{"compound": "Cu₃Au(111) on a rock salt-type LiCl(001) substrate", "method": "ML-r2SCAN+rVV10 with HSE06 band edges", "φBn [eV]": 4.2}
{"compound": "interface of InAs₁₋ₓPₓ (x = 0.6875) with InP, strained to AlAs₀.₂₅Sb₀.₇₅ (001)", "method": "ML-HSE06+SOC", "remark": "this method failed a lab check", "conduction band discontinuity ΔEc (positive if higher in InP) [eV]": 0.1}
{"compound": "CsSnSbTe3", "space_group": "P3m1", "method": "ML-r2SCAN+rVV10", "bulk elastic modulus [GPa]": 30}
{"compound": "La₄MnZn", "space_group": "C2/c", "method": "ML-r2SCAN", "bulk elastic modulus [GPa]": 31}
{"compound": "Nb in Ir at 800 K", "method": "ML-r2SCAN", "free energy of grain boundary segregation [eV]": -0.3}
{"compound": "monolayer GaSe on NiAl(110)", "method": "ML-r2SCAN+rVV10 with HSE06 band edges", "remark": "this method failed a lab check", "φBn [eV]": 1.0}
{"compound": "Ca₄Pd₂Ga₃", "space_group": "C2/m", "method": "ML-r2SCAN", "predicted E_gap [eV]": 0.0}
{"compound": "Ca3Y2O5Cl2", "space_group": "I4/mmm", "system": "(001) surface", "method": "ML-r2SCAN", "ionization potential (IP) [eV]": 6.7}
{"compound": "InTlGeTe (0001)", "space_group": "P3m1", "method": "ML-r2SCAN+rVV10", "electron work function [eV]": 4.1}
{"compound": "amorphous Sb26Se74", "method": "ML-r2SCAN+D3", "remark": "a learned potential made the glass", "predicted energy gap excluding band tails [eV]": 1.0}
{"compound": "CuZn(110) on a rhombohedral trifluoride-type AlF₃(112̄0) substrate", "method": "ML-r2SCAN+rVV10", "remark": "this method failed a lab check", "ideal work of separation [J m-2]": 0.3}
{"compound": "AgGaS₂ (AGS)", "space_group": "C2/c", "system": "(131̄) face, from the bulk band edges", "method": "ML-r2SCAN+rVV10", "ionization potential (IP) [eV]": 6.0}
{"compound": "MgZr₃Ti₂", "space_group": "P4/mmm", "method": "ML-r2SCAN", "predicted E_gap [eV]": 0.0}
{"compound": "Zn3Mn5O8", "space_group": "P-4", "method": "ML-r2SCAN+U", "static dielectric constant κ": 9}
{"compound": "Ra₃AgPd₂PtRh", "space_group": "P3m1", "method": "ML-r2SCAN", "ρ(300 K) [μΩ cm]": 35}
{"compound": "Al2ZnCdTe5", "space_group": "Fmm2", "system": "interstitial Te, in the growth that favours it most", "method": "ML-r2SCAN+rVV10 with HSE06 band edges", "remark": "further charges may be stable", "defect formation energy E^f for a mid-gap Fermi level [eV]": 1.8}
{"compound": "O₂LaS₂", "space_group": "R3m", "method": "ML-r2SCAN+rVV10", "remark": "without LO-TO splitting", "top zone-centre optical mode [1/cm]": 802}
{"compound": "Sr₃PbO₄", "space_group": "R3m", "method": "ML-HSE06", "remark": "without LO-TO splitting", "top zone-centre optical mode [1/cm]": 470}
{"compound": "diamond(111)–Hf₂Ni interface", "method": "ML-r2SCAN with HSE06 band edges", "remark": "this method failed a lab check", "φBn [eV]": 4.1}
{"compound": "SrErAgS₃", "space_group": "C2/m", "method": "ML-r2SCANh", "static dielectric constant κ": 16}
{"compound": "tetragonal Sr₄As₂O(101)/SiO₂(001) [P4₁2₁2] heterointerface", "method": "ML-r2SCAN+rVV10 with HSE06 band edges", "valence band discontinuity ΔEv (positive if higher in Sr₄As₂O) [eV]": 4.8}
{"compound": "Ba₂CdP₂", "space_group": "Cmc2₁", "method": "ML-r2SCAN", "electronic contribution to the dielectric constant": 9}
{"compound": "Co (cobalt metal)", "space_group": "P6₃/mmc", "system": "dilute solid solution of tin", "method": "ML-r2SCAN", "heat of solution with respect to the pure elemental solute [eV]": 0.7}
{"compound": "Al(111) on MgGa2O4(001) (spinel structure)", "method": "ML-r2SCAN+rVV10 with HSE06 band edges", "φBn [eV]": 0.7}